Estimated by a model fitted to DFT

| Compound | Theory | Remark | Work of separation [J m-2] |
|---|---|---|---|
| HfGe2 (010) [Cmcm]/SeO2 (100) [P42/mbc] | ML-r2SCAN+rVV10 | this method failed a lab check: work of separation | 1.64 |
| Pm-3m HoHg(110) on R-3m Ba3As2O8(0001) | ML-r2SCAN+rVV10 | this method failed a lab check: work of separation | 1.03 |
| PdCoO2 (0001) [R-3m]/Ca3SnO (110) [Pm-3m] | ML-r2SCAN+rVV10 | this method failed a lab check: work of separation | 3.69 |
| BaZnOS (010) [Cmcm]/Si3N4 (10-10) [P63/m] | ML-r2SCAN+rVV10 | - | 1.11 |
| NiSi (001) [Pnma]/K2PtCl4 (001) [P4/mmm] | ML-r2SCAN+rVV10 | this method failed a lab check: work of separation | 0.46 |
| YSi2 (10-10) [P6/mmm]/ScAs (100) [Fm-3m] | ML-r2SCAN+rVV10 | - | 1 |
| P-421c Pd4Se(100) on Pnma Ir2Si(010) | ML-r2SCAN+rVV10 | - | 3.76 |
| YSi (111) [Cmcm]/AgTaF6 (110) [P42/mcm] | ML-r2SCAN+rVV10 | this method failed a lab check: work of separation | 1.25 |
| BaPbO3 (110) [Imma]/TcP3 (100) [Pnma] | ML-r2SCAN+rVV10 | - | 2.34 |
| Ba2ZrS4 (001) [I4/mmm]/AuI (001) [P42/ncm] | ML-r2SCAN+rVV10 | - | 0.28 |
| Fm-3m HoTe(100) on F-43m GaP(100) | ML-r2SCAN+rVV10 | this method failed a lab check: work of separation | 1.18 |
| CrSb (10-10) [P63/mmc]/HfW2 (100) [Fd-3m] | ML-r2SCAN+rVV10 | - | 3.68 |
| ScPd3 (110) [Pm-3m]/ScRh3 (110) [Pm-3m] | ML-r2SCAN+rVV10 | - | 4.78 |
| Fm-3m HfN(100) on P63/mmc BaAgP(0001) | ML-r2SCAN+rVV10 | this method failed a lab check: work of separation | 0.41 |
| V3B2 (100) [P4/mbm]/Ba3MgNb2O9 (01-11) [P-3m1] | ML-r2SCAN+rVV10 | this method failed a lab check: work of separation | 2.75 |
| ScSb (100) [Fm-3m]/ScGe (001) [Cmcm] | ML-r2SCAN+rVV10 | - | 1.16 |
| P4/mmm CuAu(101) on Pm-3m BaSnO3(100) | ML-r2SCAN+rVV10 | this method failed a lab check: work of separation | 1.47 |
| Nd2O2Te (103) [I4/mmm]/In6S7 (100) [P21/m] | ML-r2SCAN+rVV10 | - | 0.9 |
| SrPd5 (10-10) [P6/mmm]/NaMgAs (101) [P4/nmm] | ML-r2SCAN+rVV10 | this method failed a lab check: work of separation | 1.7 |
| F-43m CdTe(100) on I-42d AgAlTe2(101) | ML-r2SCAN+rVV10 | - | 0.46 |
| Ca (001)–PtSi (011) (MnP structure) interface | ML-r2SCAN+rVV10 | this method has passed no lab check, and failed one on pairs that react | 2.46 |
| Cmcm Y3Ge4(001) on Pbam Bi2Al4O9(010) | ML-r2SCAN+rVV10 | this method failed a lab check: work of separation | 0.84 |
| YSi2 (001) [I41/amd]/SrCaGe (001) [Pnma] | ML-r2SCAN+rVV10 | this method failed a lab check: work of separation | 1.33 |
| SrCN2 (01-12) [R-3m]/ZnO (11-20) [P63mc] | ML-r2SCAN+rVV10 | - | 0.94 |